ML estimates for possibly hypothetical materials (not calculations)

ML-r²SCAN run on a-ZrO2 with a V3Ta overlayer (remark: a learned potential made the glass; this method failed a lab check) finished: effective work function = 3.91 eV
ML-r²SCAN run on Pd3V on amorphous SiO2 (remark: a learned potential made the glass; this method failed a lab check) finished: effective work function = 4.50 eV
ML-r²SCAN run on Zn3Co on amorphous SiO2 (remark: a learned potential made the glass; this method failed a lab check) finished: effective work function = 3.93 eV
ML-r²SCAN run on a-ZrO2 with a Sb3Ge overlayer (remark: a learned potential made the glass; this method failed a lab check) finished: effective work function = 4.51 eV
ML-r²SCAN run on a-HfO2 with a HfW overlayer (remark: a learned potential made the glass; this method failed a lab check) finished: effective work function = 3.55 eV
ML-r²SCAN run on InOs on amorphous Al2O3 (remark: a learned potential made the glass; this method failed a lab check) finished: effective work function = 4.03 eV
ML-r²SCAN run on Fe3Tc on amorphous ZrO2 (remark: a learned potential made the glass; this method failed a lab check) finished: effective work function = 4.32 eV
ML-r²SCAN run on a-HfO2 with a Fe3W overlayer (remark: a learned potential made the glass; this method failed a lab check) finished: effective work function = 4.10 eV
ML-r²SCAN run on crystalline ZrAlN2 on amorphous Al2O3 with 7 O/nm² between them (remark: a learned potential made the glass; this method failed a lab check) finished: effective work function = 5.34 eV
ML-r²SCAN run on a-HfO2 with a Mo3Ti overlayer (remark: a learned potential made the glass; this method failed a lab check) finished: effective work function = 3.78 eV
ML-r²SCAN run on a-ZrO2 with a largely disordered AuTi overlayer (remark: a learned potential made the glass; this method failed a lab check) finished: effective work function = 3.81 eV
ML-r²SCAN run on crystalline HfLuN2 on amorphous ZrO2 with 2 O/nm² between them (remark: a learned potential made the glass; this method failed a lab check) finished: effective work function = 3.53 eV